Estimated by a model fitted to DFT

{"compound": "LaS (100) deposited on KErTe2 (10-14)", "method": "surrogate r2SCAN+rVV10", "remark": "this method failed a lab check: work of separation", "work of separation (WoS) [J/m2]": 0.78}
{"compound": "Pnnm PtGe2(010) on P6/mmm NbAu2(10-11)", "method": "surrogate r2SCAN+rVV10", "work of separation (WoS) [J/m2]": 2.5}
{"compound": "NdZn (111) deposited on NbGe2 (0001)", "method": "surrogate r2SCAN+rVV10", "work of separation (WoS) [J/m2]": 2.92}
{"compound": "VN (110) covered by Ca (111)", "method": "surrogate r2SCAN+rVV10", "remark": "this method has passed no lab check, and failed one on pairs that react", "interfacial cleavage energy [J/m2]": 2.64}
{"compound": "Ta2N (11-2-1) deposited on CrB (010)", "method": "surrogate r2SCAN+rVV10", "work of separation (WoS) [J/m2]": 5.99}
{"compound": "FeSe2 (001) deposited on Bi2O2S (021)", "method": "surrogate r2SCAN+rVV10", "work of separation (WoS) [J/m2]": 0.62}
{"compound": "P-3m1 Ge2Sb2Te5(0001) on R-3m RbLaSe2(0001)", "method": "surrogate r2SCAN+rVV10", "work of separation (WoS) [J/m2]": 0.25}
{"compound": "ZrOS (110) deposited on MgAl2O4 (110)", "method": "surrogate r2SCAN+rVV10", "work of separation (WoS) [J/m2]": 1.9}
{"compound": "Cmcm YGe3(001) on P4/mbm YB4(100)", "method": "surrogate r2SCAN+rVV10", "work of separation (WoS) [J/m2]": 2.36}
{"compound": "P4mm BaTiO3(210) on F-43m ScNiBi(110)", "method": "surrogate r2SCAN+rVV10", "work of separation (WoS) [J/m2]": 1.6}
{"compound": "I4/mmm K2MgH4(001) on I-42m Cu2CdSnTe4(001)", "method": "surrogate r2SCAN+rVV10", "work of separation (WoS) [J/m2]": 0.5}
{"compound": "SrO (110) covered by Zn (0001)", "method": "surrogate r2SCAN+rVV10", "remark": "this method failed a lab check: a work of adhesion's change between two substrates", "interfacial cleavage energy [J/m2]": 1.23}
{"compound": "AcH2 (111) deposited on PdCu3 (110)", "method": "surrogate r2SCAN+rVV10", "work of separation (WoS) [J/m2]": 2.58}
{"compound": "Re (0001) deposited on TiO (201)", "method": "surrogate r2SCAN+rVV10", "work of separation (WoS) [J/m2]": 3.25}
{"compound": "PdCu3 (111) deposited on HoTl (110)", "method": "surrogate r2SCAN+rVV10", "work of separation (WoS) [J/m2]": 2.8}
{"compound": "HfSi (210) covered by Al (001)", "method": "surrogate r2SCAN+rVV10", "remark": "this method has passed no lab check, and failed one on pairs that react", "interfacial cleavage energy [J/m2]": 2.33}
{"compound": "RbNdS2 (10-11) deposited on SiGe (110)", "method": "surrogate r2SCAN+rVV10", "work of separation (WoS) [J/m2]": 0.77}
{"compound": "P-6m2 MoC(10-10) on Pnma SrSnO3(010)", "method": "surrogate r2SCAN+rVV10", "remark": "this method failed a lab check: work of separation", "work of separation (WoS) [J/m2]": 2.18}
{"compound": "TiCoSb (110) deposited on SrY2O4 (001)", "method": "surrogate r2SCAN+rVV10", "work of separation (WoS) [J/m2]": 1.48}
{"compound": "BaMoO3 (111) deposited on SrGeTeO6 (0001)", "method": "surrogate r2SCAN+rVV10", "remark": "this method failed a lab check: work of separation", "work of separation (WoS) [J/m2]": 1.53}
{"compound": "YAg (100) deposited on Zr3GeO8 (001)", "method": "surrogate r2SCAN+rVV10", "remark": "this method failed a lab check: work of separation", "work of separation (WoS) [J/m2]": 3.97}
{"compound": "HgPo (110) deposited on Ca4P2O (001)", "method": "surrogate r2SCAN+rVV10", "remark": "this method failed a lab check: work of separation", "work of separation (WoS) [J/m2]": 0.99}
{"compound": "ZrTe5 (010) deposited on WSi2 (110)", "method": "surrogate r2SCAN+rVV10", "work of separation (WoS) [J/m2]": 0.93}
{"compound": "NiSb (10-11) deposited on ZrTe (10-10)", "method": "surrogate r2SCAN+rVV10", "work of separation (WoS) [J/m2]": 1.17}
{"compound": "WC (11-20) deposited on Rh (100)", "method": "surrogate r2SCAN+rVV10", "work of separation (WoS) [J/m2]": 5.15}
{"compound": "P63/mmc Hf2S(10-12) on P-6m2 TaN(10-10)", "method": "surrogate r2SCAN+rVV10", "work of separation (WoS) [J/m2]": 3.29}
{"compound": "TbZn (100) deposited on Fe (100)", "method": "surrogate r2SCAN+rVV10", "work of separation (WoS) [J/m2]": 3.24}
{"compound": "Nb5B6 (010) deposited on ThSe2 (100)", "method": "surrogate r2SCAN+rVV10", "remark": "this method failed a lab check: work of separation", "work of separation (WoS) [J/m2]": 2.1}
{"compound": "Nb3Se4 (10-10) deposited on Nb5Se4 (100)", "method": "surrogate r2SCAN+rVV10", "work of separation (WoS) [J/m2]": 1.5}
{"compound": "4H SiC (0001)B deposited on OsAs2 (010)", "method": "surrogate r2SCAN+rVV10", "work of separation (WoS) [J/m2]": 3.32}
{"compound": "Imm2 Cu2GeTe3(010) on F-43m InAs(110)", "method": "surrogate r2SCAN+rVV10", "remark": "this method failed a lab check: work of separation", "work of separation (WoS) [J/m2]": 1.01}
{"compound": "LuPd (110) deposited on monoclinic Al2O3 (100)", "method": "surrogate r2SCAN+rVV10", "remark": "this method failed a lab check: work of separation", "work of separation (WoS) [J/m2]": 0.91}